Estimated by a model fitted to DFT

According to ML-estimated HSE06, the (Mg_Si–Vac_Si) defect complex in α-quartz SiO2 in P3221, no. 154 (remark: shallow levels aren't counted) has an E_c − ε(−2/−4) of 1.9 eV. According to ML-predicted HSE06, the (Zr_B–H_i) defect complex in cubic BAs in F-43m, no. 216 has an E_bind ((Zr_B-H_i) (q = 0) formed from Zr_B (q = +1) + H_i (q = -1), > 0 is attractive) of 1.09 eV. According to estimated HSE06, N on Si's site next to a vacancy of N in Si2N2O in Cmc21 (remark: shallow levels aren't counted) has an E_c − ε(−3/−4) of 0.26 eV. According to ML-HSE06, the (K_Zr–Mg_Zr) defect complex in zircon-type ZrSiO4 (remark: shallow levels aren't counted) has an E_c − ε(−1/−2) of 4.92 eV. At the ML-HSE06 level, the (Mg_Si–Ta_Si) defect complex in 4H-SiC in P63mc, no. 186 shows an E_bind ((Mg_Si-Ta_Si) (q = 0) formed from Mg_Si (q = -1) + Ta_Si (q = +1), > 0 is attractive) of 0.77 eV. According to ML-estimated HSE06, the (Al_Mo–Y_Mo) defect complex in 2H-MoS2 in P63/mmc, no. 194 (remark: shallow levels aren't counted) has an ε(−1/−2) − E_v of 0.33 eV. According to ML-r2SCAN, diffusion of Ru-site S via Ru vacancies in hcp Ru in P63/mmc, no. 194 has a migration barrier of 1.8 eV. According to ML-predicted HSE06, C on La's site next to C on La's site in hexagonal La2O3 in P-3m1 has an E_bind ((C_La-C_La) (q = +5) formed from C_La (q = +2) + C_La (q = +3), > 0 is attractive) of 0.92 eV.